{"formula": "amorphous Se68Ta32 oxide", "xc": "ML-DFT (r2SCAN)", "remark": "a learned potential made the glass", "estimated gap with tail states [eV]": 3.12}
{"formula": "amorphous Se84Ta16 oxide", "xc": "ML-DFT (r2SCAN)", "remark": "a learned potential made the glass", "estimated gap with tail states [eV]": 3.02}
{"formula": "amorphous (Ta₂O₅)₀.₃₄₂(SiO₂)₀.₃₄₉(MgO)₀.₂₄₂(SrO)₀.₀₆₇", "xc": "ML-hybrid DFT (HSE06)", "remark": "a learned potential made the glass", "estimated gap with tail states [eV]": 4.92}
{"formula": "amorphous Ge₁₃Si₂₇Se₆₀", "xc": "ML-hybrid DFT (HSE06)", "remark": "a learned potential made the glass", "estimated gap without tail states [eV]": 2.56}
{"formula": "amorphous Si₀.₉Sc₀.₁O₁.₀₅₈N₀.₅₉₅", "xc": "ML-DFT (r2SCAN)", "remark": "a learned potential made the glass", "estimated gap with tail states [eV]": 3.18}
{"formula": "amorphous (SiO₂)₀.₇₁(MgO)₀.₁₈(SrO)₀.₁₁", "xc": "ML-hybrid DFT (HSE06)", "remark": "a learned potential made the glass", "estimated gap with tail states [eV]": 5.52}
{"formula": "amorphous (SiO₂)₀.₉₈₅(Al₂O₃)₀.₀₁₅", "xc": "ML-DFT (r2SCAN)", "remark": "a learned potential made the glass", "estimated gap with tail states [eV]": 5.24}
{"formula": "amorphous As37Se63", "xc": "ML-hybrid DFT (HSE06)", "remark": "a learned potential made the glass", "estimated gap without tail states [eV]": 2.19}
{"formula": "amorphous (SiO₂)₀.₅₁(MgO)₀.₄₉", "xc": "ML-hybrid DFT (HSE06)", "remark": "a learned potential made the glass", "estimated gap with tail states [eV]": 5.39}
{"formula": "amorphous Si20As10Te70", "xc": "ML-hybrid DFT (HSE06)", "remark": "a learned potential made the glass", "estimated gap without tail states [eV]": 1.54}
{"formula": "amorphous Si₀.₆₅Sc₀.₂₅Ti₀.₁O₁.₅₀₇N₀.₂₄₅", "xc": "ML-DFT (r2SCAN)", "remark": "a learned potential made the glass", "estimated gap with tail states [eV]": 2.69}
{"formula": "amorphous As32Sb17Si8Te43", "xc": "ML-hybrid DFT (HSE06)", "remark": "a learned potential made the glass", "estimated gap without tail states [eV]": 1.41}